Surrogate-model predictions

Compound, Functional, Remark, Work of separation [J/m2]
P63/mmc Mo2GaC(10-10) on Pm-3m PrHg(110), ML-r²SCAN+rVV10, -, 2.02
Sn (100) deposited on LaPO4 (010), ML-r²SCAN+rVV10, this method failed a lab check: a work of adhesion's change between two substrates, 0.37
Ag (111) deposited on Al2SiO5 (001), ML-r²SCAN+rVV10, this method failed a lab check: a work of adhesion's change between two substrates, 0.64
R3m ZrCl2(0001) on Pna21 ZnCl2(110), ML-r²SCAN+rVV10, -, 0.24
Fd-3m La2Hf2O7(110) on F-43m DyNiSb(110), ML-r²SCAN+rVV10, -, 0.98
film of orthorhombic Pd3B (001) on rhombohedral AgScO2 (0001), ML-r²SCAN+rVV10, this method failed a lab check: work of separation, 1.99
film of orthorhombic Ti9Se2 (010) on hexagonal close-packed Lu (0001), ML-r²SCAN+rVV10, -, 2.46
P-62m TaN(10-11) on Fm-3m Cu(100), ML-r²SCAN+rVV10, -, 2.77
film of rock-salt NbN (100) on β-Li3Sb (110), ML-r²SCAN+rVV10, this method failed a lab check: work of separation, 1.23
film of tetragonal MnF2 (101) on trigonal ZrSe2 (0001), ML-r²SCAN+rVV10, -, 0.26
film of cubic VN (100) on tetragonal AgAlS2 (101), ML-r²SCAN+rVV10, this method failed a lab check: work of separation, 1.13
film of trigonal HfTe2 (0001) on cubic Mo3Ge (110), ML-r²SCAN+rVV10, -, 1.89
film of rhombohedral perovskite LaCuO3 (01-12) on tetragonal Zr3Ge (100), ML-r²SCAN+rVV10, -, 8.1
film of cubic CsCl (110) on trigonal Nd2O2Se (01-11), ML-r²SCAN+rVV10, -, 0.47
Pb (001) deposited on MoO2 (010), ML-r²SCAN+rVV10, "this method has passed no lab check, and failed one on pairs that react", 0.63
film of tetragonal MoO2 (100) on rhombohedral MgAl2Se4 (0001), ML-r²SCAN+rVV10, this method failed a lab check: work of separation, 0.23
film of hexagonal Zr5Al3C (10-10) on cubic NbO (100), ML-r²SCAN+rVV10, -, 3.26
C2/c LuNbO4(010) on Pnna GeAsSe(001), ML-r²SCAN+rVV10, -, 0.37
film of cubic PtAl (110) on hexagonal NbN (10-10), ML-r²SCAN+rVV10, -, 2.03
film of cubic ThN (111) on rhombohedral LaAlO3 (0001), ML-r²SCAN+rVV10, this method failed a lab check: work of separation, 1.37
Ca (001) deposited on Y2SiO5 (001), ML-r²SCAN+rVV10, this method failed a lab check: a work of adhesion's change between two substrates, 1.26
film of orthorhombic Sr3P4 (100) on cubic KZnF3 (100), ML-r²SCAN+rVV10, -, 1.1
film of β-Co (111) on rhombohedral LiPb (10-11), ML-r²SCAN+rVV10, -, 2.05
film of hexagonal YSi2 (10-11) on hexagonal NaO (0001), ML-r²SCAN+rVV10, this method failed a lab check: work of separation, 1.05